Values estimated by a neural network for real and hypothetical materials (not first-principles results):

| Crystal | Space group | System | Theory | Result |
|---|---|---|---|---|
| triclinic NiCuSn | P1 | (001) facet | an ML model of the study of adsorption in HSE06+D4 (starting from r2SCAN's structures) | H adsorption energy (HSE06+D4) -0.42 eV |
| cubic TiGa2Re | F-43m | (311) facet | ML-RPBE | ΔE_CO* (RPBE) -1.81 eV |
| monoclinic Ag8Al4GeAs11 | Cm | (001) facet | ML-RPBE | ΔE_N (RPBE) 1.01 eV |
| cubic MgSnSb | F-43m | (110) facet | ML-RPBE | ΔE_CH3* (RPBE) 0.70 eV |
| cubic Y3MnSn2Pt4S4 | I-43d | (110) facet | an ML model of the study of adsorption in HSE06+D4 (starting from r2SCAN's structures) | O adsorption energy (HSE06+D4) -0.47 eV |
| monoclinic Y6ZnGa2CoN2 | P2 | (001) facet | an ML model of the study of adsorption in HSE06+D4 (starting from r2SCAN's structures) | H adsorption energy (HSE06+D4) -0.88 eV |
| orthorhombic KAu3Sn3 | Pmmn | (121) facet | an ML model of the study of adsorption in HSE06+D4 (starting from r2SCAN's structures) | HSE06-D4 adsorption energy of OH -0.41 eV |
| orthorhombic AlGaCoNi2PdPt2 | Pmmm | (100) facet | an ML model of the study of adsorption in HSE06 (starting from r2SCAN's structures) | hybrid-DFT (HSE06) adsorption energy for *H -0.69 eV |
| orthorhombic Sc5Mg3 | Cmmm | (131) facet | ML-RPBE | ΔE_N (RPBE) -3.13 eV |
| orthorhombic Au5Zn4 | Immm | (110) facet | ML-BEEF-vdW, on RPBE's structures | N adsorption energy (BEEF-vdW) 1.73 eV |
| orthorhombic Mg3Ga | Cmcm | (010) facet | an ML model of the study of adsorption in HSE06+D4 (starting from r2SCAN's structures) | O adsorption energy (HSE06+D4) -1.72 eV |
| cubic Ra2MgWO6 | Fm-3m | (311) facet | ML-RPBE | ΔE_S (RPBE) 0.16 eV |
| rhombohedral LaVC2 | R-3m | (10-14) facet | ML-r²SCAN | ΔE_C* (r2SCAN) 2.05 eV |
| YPd4 | Imma | (105) surface | ML-RPBE | ΔE_C (RPBE) 2.35 eV |
| Zr2TiC3 | Pnma | (010) surface | an ML model of the study of adsorption in HSE06 (starting from r2SCAN's structures) | hybrid-DFT (HSE06) adsorption energy for *N -0.48 eV |
| orthorhombic CaIrGe2 | Immm | (010) facet | ML-r²SCAN | ΔE_S* (r2SCAN) -1.92 eV |
| ZrIrIn2 | Cmcm | (010) surface | ML-RPBE | ΔE_N (RPBE) -0.35 eV |
| trigonal ReSn5Bi3Sb3As6 | P-3 | (10-11) facet | an ML model of the study of adsorption in HSE06 (starting from r2SCAN's structures) | energy of adsorption of COOH from the Heyd–Scuseria–Ernzerhof (HSE06) functional -0.81 eV |
| hexagonal Ag2GaAl3 | P63/mmc | (10-10) facet | ML-r²SCAN | ΔE_O* (r2SCAN) -1.49 eV |
| PrAg2La | Fm-3m | (110) surface | ML-BEEF-vdW, on RPBE's structures | ΔE_CO* (BEEF-vdW) -1.49 eV |
| orthorhombic Bi2MoTe2 | Pmm2 | (100) facet | ML-RPBE | ΔE_H (RPBE) 0.30 eV |
| rhombohedral MoGe3 | R-3m | (11-23) facet | an ML model of the study of adsorption in HSE06 (starting from r2SCAN's structures) | hybrid-DFT (HSE06) adsorption energy for *H -0.31 eV |
| monoclinic Tl3Sn15Se19 | P21/m | (001) facet | ML-r²SCAN | ΔE_O* (r2SCAN) 1.30 eV |
| hexagonal Sc2Ta2Al3 | P6/mmm | (10-11) facet | ML-r²SCAN | ΔE_F* (r2SCAN) -2.60 eV |
| monoclinic Ge2CoSe4 | C2/m | (20-1) facet | ML-r²SCAN | COOH adsorption energy using the regularized-restored SCAN (r²SCAN) functional 0.05 eV |
| orthorhombic LaZn3P3 | Pnma | (100) facet | ML-RPBE | ΔE_H (RPBE) 0.55 eV |
| Ca4Ir6O19 | I23 | (110) surface | an ML model of the study of adsorption in HSE06 (starting from r2SCAN's structures) | hybrid-DFT (HSE06) adsorption energy for *H -1.77 eV |
| ZrGe2O6 | C2/c | (100) surface | an ML model of the study of adsorption in HSE06+D4 (starting from r2SCAN's structures) | N adsorption energy (HSE06+D4) 2.80 eV |
| monoclinic MgMoO4 | C2/m | (110) facet | ML-RPBE | ΔE_OH* (RPBE) 2.00 eV |
| orthorhombic GaAl3 | Cmcm | (021) facet | ML-RPBE | ΔE_H (RPBE) 0.13 eV |
| cubic Mg2RhAg | Fm-3m | (111) facet | an ML model of the study of adsorption in HSE06 (starting from r2SCAN's structures) | hybrid-DFT (HSE06) adsorption energy for *O -0.49 eV |
| monoclinic Cu2ZnSiTeS3 | Cm | (010) facet | an ML model of the study of adsorption in HSE06+D4 (starting from r2SCAN's structures) | N adsorption energy (HSE06+D4) 1.47 eV |